Estimated by a model fitted to DFT

At the ML-estimated r²SCAN+rVV10 level, Pnma Na2S5(110) on Pnma LaYO3(100) shows an interface separation energy of 0.75 J m-2. At the ML-estimated r²SCAN+rVV10 level, Fm-3m Au(110) on Pm-3m BaSnO3(110) (remark: this method failed a lab check: work of separation) shows an interface separation energy of 1.24 J m-2. At the ML-estimated r²SCAN+rVV10 level, the MnPt(110) (P4/mmm)/Pr2O2Te(101) (I4/mmm) interface (remark: this method failed a lab check: work of separation) shows an interface separation energy of 1.2 J m-2. According to ML-estimated r²SCAN+rVV10, P6/mmm ThIr5(0001) on Pnma Cr3C(010) has an interface separation energy of 6.81 J m-2. According to ML-estimated r²SCAN+rVV10, the LaCuO3(11-20) (R-3c)/HfW2(100) (Fd-3m) interface has an interface separation energy of 5.13 J m-2. At the ML-estimated r²SCAN+rVV10 level, C2/c Nb2O5(001) on I41/amd GdVO4(100) shows an interface separation energy of 1.33 J m-2. According to ML-estimated r²SCAN+rVV10, Cmcm CrB(010) on Fd-3m LaMg2(100) has an interface separation energy of 2.62 J m-2. According to ML-estimated r²SCAN+rVV10, the Y5Si3(0001) (P63/mcm)/CaAgP(10-10) (P-62m) interface (remark: this method failed a lab check: work of separation) has an interface separation energy of 2.38 J m-2. At the ML-estimated r²SCAN+rVV10 level, the NbN(10-10) (P-6m2)/TbMg(100) (Pm-3m) interface shows an interface separation energy of 3.2 J m-2. According to ML-estimated r²SCAN+rVV10, the SrSb2O6(11-20) (P-31m)/Ge(111) (Fd-3m) interface has an interface separation energy of 1.67 J m-2. According to ML-estimated r²SCAN+rVV10, the BeTe(100) (F-43m)/LaScO3(100) (Pnma) interface has an interface separation energy of 1.59 J m-2. At the ML-estimated r²SCAN+rVV10 level, Fm-3m Pb(100) on I4/m Nb5Se4(110) shows an interface separation energy of 0.85 J m-2. At the ML-estimated r²SCAN+rVV10 level, the CaAg(010) (Cmcm)/YbPd(111) (Pm-3m) interface shows an interface separation energy of 2.06 J m-2. According to ML-estimated r²SCAN+rVV10, the NbAs(103) (I41md)/Ba2HfS4(110) (I4/mmm) interface (remark: this method failed a lab check: work of separation) has an interface separation energy of 0.75 J m-2. According to ML-estimated r²SCAN+rVV10, the Pr2O2Te(103) (I4/mmm)/ZrS3(001) (P21/m) interface has an interface separation energy of 0.54 J m-2. At the ML-estimated r²SCAN+rVV10 level, the Zr5Te6(10-10) (P-3m1)/Bi2O2Te(112) (I4/mmm) interface (remark: this method failed a lab check: work of separation) shows an interface separation energy of 0.91 J m-2. At the ML-estimated r²SCAN+rVV10 level, the LuMg(110) (Pm-3m)/KBr(110) (Fm-3m) interface (remark: this method failed a lab check: work of separation) shows an interface separation energy of 0.49 J m-2. According to ML-estimated r²SCAN+rVV10, the Ag2F(10-10) (P-3m1)/Tl(0001) (P63/mmc) interface has an interface separation energy of 1.18 J m-2. At the ML-estimated r²SCAN+rVV10 level, the ScAl3(100) (Pm-3m)/ZnGeAs2(100) (I-42d) interface (remark: this method failed a lab check: work of separation) shows an interface separation energy of 1.76 J m-2. According to ML-estimated r²SCAN+rVV10, the HoTl(110) (Pm-3m)/AgAlS2(101) (I-42d) interface (remark: this method failed a lab check: work of separation) has an interface separation energy of 1.65 J m-2. According to ML-estimated r²SCAN+rVV10, the NiSi2(110) (Fm-3m)/PtIn2(111) (Fm-3m) interface has an interface separation energy of 1.61 J m-2. At the ML-estimated r²SCAN+rVV10 level, the Ta2Se(001) (P4/nmm)/Pr2O2Te(103) (I4/mmm) interface (remark: this method failed a lab check: work of separation) shows an interface separation energy of 0.5 J m-2. According to ML-estimated r²SCAN+rVV10, Cu3Au(111) deposited on C49-type ZrSi2(001) (remark: this method has passed no lab check, and failed one on pairs that react) has a work of interfacial separation per unit area of 2.66 J m-2. At the ML-estimated r²SCAN+rVV10 level, the ScSe(100) (Fm-3m)/FeNi(101) (P4/mmm) interface shows an interface separation energy of 1.91 J m-2.